Learned estimates of DFT results for materials that may not exist.

* a-SiAlOxNy (Si:Al = 64:36, O:N = 95:5): ML-HSE (remark: a learned potential made the glass) estimated gap with tail states 5.25 eV
* amorphous Si59Ta37Ti4 oxide: ML-r²SCAN (remark: a learned potential made the glass) estimated gap with tail states 3.92 eV
* a-GeYOxNy (Ge:Y = 71:29, O:N = 60:40): ML-HSE (remark: a learned potential made the glass) estimated gap with tail states 3.66 eV
* amorphous Si83Sr9La8 oxide: ML-r²SCAN (remark: a learned potential made the glass) estimated gap with tail states 4.45 eV
* a-SiMgSrOxNy (Si:Mg:Sr = 81:16:3, O:N = 66:34): ML-HSE (remark: a learned potential made the glass) estimated gap with tail states 4.46 eV
* a-SiSrTaTiOxNy (Si:Sr:Ta:Ti = 43:28:23:6, O:N = 86:14): ML-r²SCAN (remark: a learned potential made the glass) estimated gap with tail states 2.99 eV
* Si–Al–Y–O glass (17.5 at.% Si, 12.8 at.% Al, 6.2 at.% Y and 63.5 at.% O): ML-HSE (remark: a learned potential made the glass) estimated gap with tail states 5.72 eV
* a-SiYOxNy (Si:Y = 50:50, O:N = 63:37): ML-HSE (remark: a learned potential made the glass) estimated gap with tail states 4.26 eV